Estimates, from a fitted model

Columns: ML-estimated fusion temperature [K]; ML-estimated enthalpy of formation [eV/atom]
SnAs₂Se₃S₃: 648 -0.24
Ru₃Pb₇: 1005 0.08
cubic CuGa (Pm-3m): 741 -0.13
Mn₄LaSi₆Ge: 1559 -0.42
RhTi₁₃: 1577 -0.12
Tb₄Cu₃O₉: 1914 -2.72
CaSiS₃: 1250 -1.52
orthorhombic Ga₅Ho₃ (Cmcm): 1606 -0.71